# Neural-network predictions for known or invented materials (not calculations)

Task: estimate the ML-r2SCAN+rVV10 result for the (001) surface of Bi5PS6 (space group C2/m) (from the bulk band edges).
Answer: IP 5.4 eV

Task: estimate the ML-r2SCAN+rVV10 result for the (0 0 1) surface of Ba2Sr4Ge3P6 (space group P2_1/c) (from the bulk band edges).
Answer: IP 3.3 eV